formula & functional & remark & predicted electronic gap counting tail states [eV] \\
\hline
64SiO2·36MgO glass & ML-HSE06 & a learned potential made the glass & 5.5 \\